ML estimates for known or invented materials.

[ML-r2SCAN+rVV10 with HSE06 band edges] MoP(0001)/K2SiF6(110) contact (remark: this method failed a lab check): electron barrier = 2.8 eV
[ML-r2SCAN+rVV10] Bi [R-3m], isolated Ag solute atom: heat of solution from its element = 1.1 eV
[ML-r2SCAN+rVV10] SiTeS glass (atomic ratio Si:Te:S = 7:57:36) (remark: a learned potential made the glass): formation energy = 0.0 eV/atom
[ML-r2SCAN+rVV10] NiAl(110) on Nb2O5(111) (B-type pentoxide structure) (remark: this method failed a lab check): work of separation = 1.0 J/m²
[ML-r2SCAN+rVV10] Zn2GaGeSiAs5 [C2221]: energy of formation = -0.3 eV/atom
[ML-HSE06 hybrid DFT] BaAgP3O9 [P2_12_12_1]: electronic permittivity = 2.6
[ML-r2SCAN with HSE06 band edges] ordered Mg0.25Cd0.75O [P-43m], Al_{Cd} defect (remark: further charges may be stable): transition level above valence band (+1/0) = 1.8 eV
[ML-r2SCAN meta-GGA] Sr3WO6 [C2/c]: mean lattice thermal conductivity with one isotope of each element at 300 K by the Boltzmann equation in r2SCAN = 2.4 W/(m K)
[ML-HSE06 hybrid DFT] Fr2CuPCl6 [Fm-3m]: energy of formation = -1.2 eV/atom
[ML-HSE06 hybrid DFT] GeSi [F-43m], Al on Ge's site (remark: further charges may be stable): transition level above valence band (0/-1) = 0.0 eV
[ML-HSE06 with spin–orbit coupling] In0.125Ga0.875As/Al0.0625Ga0.9375P on AlP0.8125Sb0.1875(110) (remark: this method failed a lab check): hole barrier from the first layer into the second = 0.6 eV
[ML-r2SCAN meta-GGA] TiAuBi3 [P21/m]: energy of formation = -0.1 eV/atom
[ML-r2SCAN meta-GGA] stack with a mixed oxide of niobium (75%) and tin (25%) between amorphous SiO2 and amorphous HfO2 (remark: a learned potential made the glass; this method failed a lab check; the HfO2 is largely crystalline): threshold shift = -0.22 V
[ML-HSE06 hybrid DFT] Cu3NbS4 [P-43m], Ti_{Nb} defect (remark: further charges may be stable): transition level above valence band (0/-1) = 0.3 eV
[ML-r2SCAN meta-GGA] a-SiO2/a-HfO2 interface with MoO_x interlayer (Mo dose 10.9×10¹⁴ cm⁻²) (remark: a learned potential made the glass; this method failed a lab check; the HfO2 is largely crystalline): threshold shift = -0.25 V
[ML-r2SCAN meta-GGA] Fe3NiP2(10-10) slab [P-62m]: work function = 4.6 eV
[ML-r2SCAN meta-GGA] Ca3RhN3 [P6_3/m]: estimated band gap = 0.0 eV
[ML-r2SCAN meta-GGA] SrNiSe2 [P4/nmm]: energy of formation = -1.2 eV/atom
[ML-r2SCAN with HSE06 band edges] AlN(10-10)/LaIr2 interface (remark: this method failed a lab check): electron barrier = 3.2 eV
[ML-r2SCAN meta-GGA] ordered Sn0.5Ge0.5Se0.25S0.75(001) slab [P-1]: ionization energy = 4.9 eV
[ML-HSE06 with spin–orbit coupling] junction between In0.625Al0.25Ga0.125As and GaAs, coherently strained to (001)-oriented GaAs (remark: this method failed a lab check): hole barrier from the first layer into the second = 0.1 eV
[ML-RPBE] CaPb3O4(0001) slab [P-3m1]: adsorption energy of H by RPBE = 0.4 eV
[ML-r2SCAN+rVV10] Cr(110)/YB-terminated aluminium diboride-structured YB2(11−21) (remark: this method failed a lab check): work of separation = 3.4 J/m²
[ML-r2SCAN+rVV10 with HSE06 band edges] LuRh2(110)/tetragonal PbTiO3(100) contact (remark: this method failed a lab check): electron barrier = 0.3 eV
[ML-r2SCAN meta-GGA] Zr16.1Al14.3Hf5.4O64.3 glass (remark: a learned potential made the glass): static dielectric constant = 17
[ML-r2SCAN+rVV10] Ge4H5AgBr4S2 [P-1]: energy of formation = -0.3 eV/atom
[ML-r2SCAN meta-GGA] Nb2V4Si3C3 [C2/c], (20-1) surface: work function = 4.2 eV
[ML-r2SCAN meta-GGA] Nb7P4(100) slab [C2/m]: work function = 4.2 eV
[ML-r2SCAN+rVV10 with HSE06 band edges] CuAu(101)/A-type sesquioxide-structured La2O3(0001): electron barrier = 2.7 eV
[ML-r2SCAN meta-GGA] Ti3Sn gate electrode on amorphous Al2O3 (remark: a learned potential made the glass): unrelaxed work of separation = 1.6 J/m²
[ML-r2SCAN meta-GGA] Sn2Sb2PdPbO12 [P21], Pb and Sn on each other's sites, charge: 0: energy to exchange two nearby atoms = 0.7 eV
[ML-r2SCAN meta-GGA] glassy FeCoB (atomic ratio Fe:Co:B = 50:13:37) (remark: a learned potential made the glass; the modulus is about 15% above a fully relaxed glass's): Young's modulus = 220 GPa